Approximate values from a learned model for materials that may not exist (not simulated directly)

When the (001) surface of FeCo5Ni2 (space group I4/mmm) is calculated with ML-DFT-r2SCAN, the γ_surf is 2.57 J/m2.